Within ML-r2SCAN meta-GGA, Au1 Co2 Ge3 Mg1 (space group #146) is found to have a bulk modulus B of 123 GPa.

Ni on Zn's site in AgZn2AlS4 (space group I-42m) was studied in ML-r2SCAN with HSE06 band edges (remark: further charges may be stable), where its acceptor ionization energy (0/1-) equals 2.2 eV.

Within ML-r2SCAN+rVV10 with HSE06 band edges, 1L MoTe2/In(001) (remark: this method failed a lab check) is found to have an electron Schottky barrier of 0.5 eV.

the AlAs/In0.375Ga0.625As0.4375P0.5625 interface, coherently strained to (001)-oriented GaAs was studied in ML-HSE06 + SOC (remark: this method failed a lab check), where its conduction band offset (In0.375Ga0.625As0.4375P0.5625 relative to AlAs) equals -0.1 eV.

Within ML-r2SCAN+rVV10, CsHfBPb3Se7 (space group R3) (remark: without LO-TO splitting) is found to have a top zone-centre optical mode of 646 cm⁻¹.

Within ML-r2SCAN meta-GGA, Ge1 O4 Te4 V4 (space group #216) (remark: without LO-TO splitting) is found to have a top zone-centre optical mode of 561 cm⁻¹.

Within ML-r2SCAN with HSE06 band edges, FeGe on InGaAs2(110) (remark: this method failed a lab check) is found to have an electron Schottky barrier of -0.1 eV.

Within ML-r2SCAN with HSE06's shift, a-Zr0.7Si0.24Hf0.06O0.959N0.694 (remark: a learned potential made the glass; this method failed a lab check) is found to have an estimated Tauc band gap of 3.4 eV.

hexagonal Mg(0001) grown on ScSi2(10-10) [P6/mmm] was studied in ML-r2SCAN+rVV10 (remark: this method failed a lab check), where its ideal work of separation equals 1.7 J m⁻².

Within ML-r2SCAN meta-GGA, Pd2PtMg5 (space group Pbam) is found to have an estimated band-gap energy of 0.0 eV.

Within ML-r2SCAN+U, a (112)-oriented surface of Co4 Ga3 O12 Si1 (space group #15) is found to have a surface energy of 1.7 J m⁻².

Within ML-r2SCAN+rVV10, Ir2 Se3 Si3 (space group #148) is found to have a valence-band hole effective mass of 0.23 m₀.